# Approximate values from a learned model for materials that may not exist

According to ML-r2SCAN+rVV10 with HSE06 band edges, the ZnSb2O6 (101)/cubic C (110) interface has a valence band step from C to ZnSb2O6 of -1.25 eV.
According to ML-r2SCAN+rVV10 with HSE06 band edges, the ScPtSb (110)/Cu2O (110) interface has a valence band step from Cu2O to ScPtSb of 1.48 eV.
According to ML-r2SCAN+rVV10 with HSE06 band edges, the BaCu2O2 (001)/KSmS2 (10-14) interface (remark: 4f levels left out) has a valence band step from KSmS2 to BaCu2O2 of 0.26 eV.
At the ML-r2SCAN+rVV10 with HSE06 band edges level, I-42d CuAlS2(101) on P21/m Bi2In4S9(001) shows a valence band step from Bi2In4S9 to CuAlS2 of 0.71 eV.